Estimated by a model fitted to DFT

Formula, Symmetry, System, Method, Remark, Result
monoclinic ZrO2, P21/c, first-neighbour pair formed by one Sr atom in place of a host Zr atom and the Zr monovacancy, ML-predicted HSE06, -, binding energy with pair and constituents neutral 1.67 eV
HfZrO4, Pc, "bromine atom occupying an oxygen site next to zinc at a hafnium site, an ordered alloy", surrogate HSE06, -, binding energy (positive if they attract) (Br_O(+3) + Zn_Hf(0) → Br_O–Zn_Hf(+3)) 2 eV
wurtzite AlN, P63mc, nearest-neighbour configuration of one Si atom in place of a host Al atom and Br substituting for N, ML-HSE06, shallow levels aren't counted, transition level above valence band (+3/+1) 3.3 eV
beta-Ga2O3, C2/m, Mg on Ga's site next to Mo on Ga's site, surrogate HSE06, shallow levels aren't counted, (+2/+1) level measured from the valence band maximum 1.73 eV
molybdenite (MoS2), P63/mmc, nearest-neighbor pair of substitutional Nb on the Mo sublattice and substitutional Al on the Mo sublattice, surrogate HSE06, shallow levels aren't counted, transition level for -2/-3 relative to the VBM 0.94 eV
diamond, -, interstitial H atom next to the Ni_i defect, estimated HSE06, shallow levels aren't counted, ε(+1/0) − E_V 2.03 eV
bixbyite In2O3, -, complex of Si substituting for O and an interstitial Li atom at nearest-neighbour separation, surrogate HSE06, shallow levels aren't counted, (+5/+3) level measured from the valence band maximum 1.49 eV
4H-SiC, -, 1NN complex of the Sn_Si substitutional defect with one Ge atom in place of a host Si atom, ML-estimated HSE06, -, binding energy at E_F = mid-gap -0.08 eV
BAs, F-43m, "Be migration by the vacancy mechanism, zinc-blende, on B's site, paired with a vacancy of B, charge -4", ML-r2SCAN, -, migration enthalpy 3.5 eV
HfSiO4, I41/amd, "I migration by the vacancy mechanism, zircon-type, on O's site, paired with a vacancy of O, charge -1", surrogate HSE06, -, rate-limiting migration barrier 4.58 eV
germanium, -, O at a site normally held by Ge next to a single B atom replacing Ge, ML-estimated HSE06, -, equilibrium binding energy at mid-gap 0.37 eV
HfO2, Pca21, Lu on Hf's site next to N on O's site, estimated HSE06, -, binding energy associated with Lu_Hf(-1) + N_O(+3) → Lu_Hf–N_O(+2) 0.68 eV
α-quartz SiO2, P3221, nearest-neighbour pair of the C_Si substitutional defect and N at an interstitial site, ML-estimated HSE06, -, binding energy of the -1 complex 1.22 eV
2H-WSe2, P63/mmc, "Mn on W's site next to interstitial vanadium (V, which isn't a vacancy)", ML-estimated HSE06, -, complex binding energy (> 0 is attractive) for Mn_W⁻¹ + vanadium_i⁺¹ -> (Mn_W–vanadium_i)⁰ 0.89 eV
zinc-blende CdTe, F-43m, "La on Cd's site next to interstitial vanadium (V, which isn't a vacancy)", surrogate HSE06, -, Eb (energy released on pairing) for neutral pair from neutral constituents 0.24 eV
tetragonal GeO2, -, Na interstitial immediately neighbouring N at a site normally held by O, surrogate HSE06, shallow levels aren't counted, (+6/+4) level measured from the valence band maximum 0.1 eV